Machine-learning estimates, not calculations

We ran estimated r2SCAN+rVV10 on a film of P4_2/mnm TaO2(100) on Fd-3m LaNi2(111) and found that its separation work is 1.83 J/m². When a film of P4_2/mnm RuO2(100) on Pnma Cr3C2(101) is calculated with estimated r2SCAN+rVV10, the separation work is 3.49 J/m². We ran estimated r2SCAN+rVV10 on a film of Pm-3m PrHg(100) on Immm Li2PdO2(001) (remark: this method failed a lab check: work of separation) and found that its separation work is 2.57 J/m². We ran estimated r2SCAN+rVV10 on I4/mmm Pt2Si(100) on I4/mmm NbGa3(001) and found that its separation work is 3 J/m². When Pt(001) bonded to VC(110) (rock salt structure) is calculated with estimated r2SCAN+rVV10 (remark: this method has passed no lab check, and failed one on pairs that react), the ideal work of separation (W_sep) is 4.73 J/m². When Be(0001) bonded to CaWO4(112) (scheelite structure) is calculated with estimated r2SCAN+rVV10 (remark: this method failed a lab check: a work of adhesion's change between two substrates), the ideal work of separation (W_sep) is 0.7 J/m². We ran estimated r2SCAN+rVV10 on a film of F-43m SiC(100) on P6_3/mmc GaS(0001) and found that its separation work is 1.01 J/m². When Pm-3m Ni3Si(100) on P63/mmc Sr(10-11) is calculated with estimated r2SCAN+rVV10, the separation work is 2.4 J/m². When a film of Fm-3m LiBr(100) on I4/m XeIF7(001) is calculated with estimated r2SCAN+rVV10, the separation work is 0.16 J/m². When a film of P6/mmm FeSn(0001) on P6_3/mmc AlTi4N3(0001) is calculated with estimated r2SCAN+rVV10, the separation work is 4.47 J/m². When a film of R-3c Ti2O3(01-12) on Im-3m Fe(110) is calculated with estimated r2SCAN+rVV10, the separation work is 2.9 J/m². When a film of Imm2 Cu2GeTe3(010) on P-6m2 LiPd(10-10) is calculated with estimated r2SCAN+rVV10, the separation work is 1.52 J/m². We ran estimated r2SCAN+rVV10 on P-3m1 Zr5Te6(11-20) on P-3m1 Nd2O2S(0001) (remark: this method failed a lab check: work of separation) and found that its separation work is 1.11 J/m². We ran estimated r2SCAN+rVV10 on a film of Pm-3m ScAl3(100) on Pm-3m TmAu(100) and found that its separation work is 2.64 J/m². We ran estimated r2SCAN+rVV10 on a film of P2_1/c Co2Al9(101) on Pnma CuSbS2(001) (remark: this method failed a lab check: work of separation) and found that its separation work is 1.66 J/m². We ran estimated r2SCAN+rVV10 on Ru(0001) bonded to CaZrO3(001) (orthorhombic perovskite structure) (remark: this method failed a lab check: a work of adhesion's change between two substrates) and found that its ideal work of separation (W_sep) is 1.72 J/m². When a film of Fm-3m LiCl(100) on P4_2/nmc ZrO2(100) is calculated with estimated r2SCAN+rVV10, the separation work is 1.08 J/m². We ran estimated r2SCAN+rVV10 on a film of P6_3/mmc PdTe(10-10) on Pm-3m LaPd3(100) and found that its separation work is 1.98 J/m². When Pna21 MgGeN2(010) on Pcca BiGaO3(001) is calculated with estimated r2SCAN+rVV10, the separation work is 1.81 J/m². We ran estimated r2SCAN+rVV10 on a film of Fm-3m ScAs(100) on P6_3/mcm Ti5Si3(10-10) and found that its separation work is 2.55 J/m². We ran estimated r2SCAN+rVV10 on a film of Cmcm TlI(010) on P4_12_12 TeO2(100) and found that its separation work is 0.35 J/m². We ran estimated r2SCAN+rVV10 on a film of P6/mmm YB2(11-20) on P6_3/mmc Re(10-10) and found that its separation work is 3.97 J/m². We ran estimated r2SCAN+rVV10 on a film of I4/mcm Zr2Si(001) on Cmcm VB(010) and found that its separation work is 5.44 J/m². We ran estimated r2SCAN+rVV10 on a film of Pn-3m Cu2O(111) on Pnnm FeAs2(001) and found that its separation work is 1.8 J/m².